Crystal  Space group  System  Functional  Remark  Transition level above valence band (+1/0) [eV]
CsTlSe2 (cesium thallium selenide)  C2/c  native Cs interstitial (Cs(i))  ML-HSE  further charges may be stable  1.79
barium yttrium oxide (BaY2O4)  Cmm2  O monovacancy (VO)  ML-HSE  further charges may be stable  4.28
wurtzite boron antimonide  -  Te-for-Sb substitution (TeSb)  ML-HSE  further charges may be stable  1.12
Ba3CaTe2O12  C2/c  Pr-for-Ba substitution (PrBa)  ML-DD-RSH-CAM  further charges may be stable; 4f levels left out  4.42
Ca3Ga2As4 (calcium gallium arsenide)  C2/c  Si-for-Ga substitution (SiGa)  ML-r2SCAN with HSE06 band edges  further charges may be stable  1.20
HfZr3O8  P1  Nb on Hf's site  ML-HSE  further charges may be stable  3.68
Al4CO4  Cmc21  Bi on O's site  ML-r2SCAN with HSE06 band edges  further charges may be stable  2.45
Al4GeS4  Pa-3  Al-on-S antisite defect (AlS)  ML-r2SCAN with HSE06 band edges  further charges may be stable  1.98
Hg3ZnS4  P-43m  interstitial H  ML-r2SCAN+rVV10 with HSE06 band edges  further charges may be stable  1.02
SrCu2O3  P-3m1  interstitial Sr  ML-r2SCAN with HSE06 band edges  further charges may be stable  2.35
C8H20Cu4N2O18P4  P-1  Zn on N's site  ML-r2SCAN with HSE06 band edges  further charges may be stable  1.92
CaYCuTeSe2  Cmcm  Br on Se's site  ML-r2SCAN+rVV10 with HSE06 band edges  further charges may be stable  1.38